{"formula": "Lu3Si5 on O-terminated diamond(111)", "xc": "ML-r²SCAN with HSE06 band edges", "remark": "this method failed a lab check", "n-type Schottky barrier [eV]": 3.43}